Surrogate-model predictions for possibly hypothetical materials (not calculations):

Calculations on the (10-11) surface of ordered Cs0.5Na2.5As (P3m1, no. 156) (from the bulk band edges) with ML-HSE06 yield an E_vac − E_VBM of 2.49 eV.
With ML-HSE06, we obtain for the (22-1) surface of K2Ge(NH2)6 (P2/m, no. 10) (from the bulk band edges) an E_vac − E_VBM of 5.07 eV.
Calculations on the (10-1) surface of KLiTiO3 (C2/c, no. 15) (from the bulk band edges) with ML-r2SCAN yield an E_vac − E_VBM of 5.47 eV.
Calculations on the (-111) surface of Cr2Ti4O11 (P-1) (from the bulk band edges) with ML-r2SCAN+U+rVV10 yield an E_vac − E_VBM of 6.60 eV.
With ML-r2SCAN, we obtain for the (20-1) surface of Sr2NbN3 (C2/c, no. 15) (from the bulk band edges) an E_vac − E_VBM of 3.60 eV.
With ML-HSE06, we obtain for the (100) surface of Be2Ge3As2Te (P-4m2, no. 115) (from the bulk band edges) an E_vac − E_VBM of 5.00 eV.
Calculations on the (11-20) surface of silver cobalt oxide (P63/mmc, no. 194) (from the bulk band edges) with ML-HSE06 yield an E_vac − E_VBM of 6.07 eV.
With ML-r2SCAN, we obtain for the (10-12) surface of magnesia (P63/m, no. 176) (from the bulk band edges) an E_vac − E_VBM of 6.02 eV.